Surrogate-model predictions

| formula | functional | work of separation [J/m²] |
|---|---|---|
| LaVO₄(001) (P2₁/c) deposited on TeO₂(110) (P4₁2₁2) | ML-r²SCAN+rVV10 | 0.75 |